# ML estimates for materials that may not exist (not calculations)

RbLuMg3BeF12 (P21/c)
functional: ML-HSE06
predicted Eg: 9.06 eV

In2Cr3TiSe8 (R-3m, no. 166)
functional: ML-HSE06
predicted Eg: 0.34 eV

Sr2ZnGe2OS6 (R3)
functional: ML-HSE06
predicted Eg: 3.68 eV

Ba2AsBr (I-42d, no. 122)
functional: ML-HSE06
predicted Eg: 1.76 eV

Cs2LiLuInSn3 (P-1, no. 2)
functional: ML-HSE06
predicted Eg: 0.64 eV

Na3Li2Ca3Ta3AgP9 (Immm, no. 71)
functional: ML-HSE06
predicted Eg: 1.08 eV

Rb2YAgCl6 (Fm-3m, no. 225)
functional: ML-HSE06
predicted Eg: 5.19 eV

LiSr6Al6TaO18 (R-3, no. 148)
functional: ML-GW (G₀W₀@r2SCAN)
predicted Eg: 6.88 eV